Machine-learning estimates, not calculations

Q: What does ML-predicted r2SCAN+rVV10 give for Im-3m Ta(100) on I4/mmm Mn2Au(001)?
A: The interfacial work of separation is 4.66 J m-2.